Surrogate-model predictions

According to surrogate r²SCAN+rVV10, Pr2O2Se(0001) on top of GaAs(111)A has a work of separation of 1.27 J/m². According to surrogate r²SCAN+rVV10, Be(0001) on TaN(110) (rock salt structure) (remark: this method has passed no lab check, and failed one on pairs that react) has a work of separation of 3.25 J/m². At the surrogate r²SCAN+rVV10 level, YPtSb(110) on top of Cu3TaS4(110) shows a work of separation of 1.16 J/m². At the surrogate r²SCAN+rVV10 level, P-6m2 WC(10-11) on P42/mnm SnO2(100) (remark: this method failed a lab check: work of separation) shows a work of separation of 3.36 J/m². According to surrogate r²SCAN+rVV10, Nb5Si3(101) on top of NiS(10-11) has a work of separation of 3.79 J/m². According to surrogate r²SCAN+rVV10, P4/nmm WO3(001) on P4/nmm BiOBr(001) has a work of separation of 0.26 J/m². According to surrogate r²SCAN+rVV10, Pt(111) on top of Cu2SnTe3(121) has a work of separation of 2.4 J/m². At the surrogate r²SCAN+rVV10 level, the Ti-terminated Ti2GaC(0001)–Be(0001) interface (remark: this method has passed no lab check, and failed one on pairs that react) shows a work of separation of 4.38 J/m². According to surrogate r²SCAN+rVV10, AuZn(110) on top of Ag2BaS2(10-11) (remark: this method failed a lab check: work of separation) has a work of separation of 0.98 J/m². According to surrogate r²SCAN+rVV10, the Ti-terminated Ti3AlC2(0001)–Al3Sc(111) interface (remark: this method has passed no lab check, and failed one on pairs that react) has a work of separation of 3.59 J/m². According to surrogate r²SCAN+rVV10, ZrTe(10-10) on top of Ta2B(101) has a work of separation of 2 J/m². According to surrogate r²SCAN+rVV10, SrAg5(10-10) on top of TaO2(110) has a work of separation of 1.49 J/m². According to surrogate r²SCAN+rVV10, I4/mmm TiH2(101) on P63/mmc V2AlC(10-10) has a work of separation of 1.9 J/m². At the surrogate r²SCAN+rVV10 level, Ti2C(110) on top of Ho(0001) shows a work of separation of 3.47 J/m². According to surrogate r²SCAN+rVV10, I4/mmm VNi3(001) on Pm-3m MgPd(100) has a work of separation of 3.84 J/m². According to surrogate r²SCAN+rVV10, Ti2AlN(0001) on top of Ti3Ge(101) has a work of separation of 4.06 J/m². At the surrogate r²SCAN+rVV10 level, cubic TaN(100) on top of CuAu(001) shows a work of separation of 2.28 J/m². According to surrogate r²SCAN+rVV10, Pnma NiGe(001) on Pna21 CdP2(010) (remark: this method failed a lab check: work of separation) has a work of separation of 1.62 J/m². According to surrogate r²SCAN+rVV10, ThO2(110) on top of Si(100) has a work of separation of 1.24 J/m². At the surrogate r²SCAN+rVV10 level, Pt(100) on top of SrZnO2(001) (remark: this method failed a lab check: work of separation) shows a work of separation of 1.89 J/m². According to surrogate r²SCAN+rVV10, Bi(01-12) on top of Pb(100) has a work of separation of 0.77 J/m². At the surrogate r²SCAN+rVV10 level, Ca(100) on top of PbSe(100) (remark: this method failed a lab check: work of separation) shows a work of separation of 1.42 J/m². According to surrogate r²SCAN+rVV10, Fm-3m CoSi2(111) on Pnna SnWO4(010) (remark: this method failed a lab check: work of separation) has a work of separation of 0.53 J/m². According to surrogate r²SCAN+rVV10, KF(100) on top of Sr2ZnN2(001) has a work of separation of 0.96 J/m².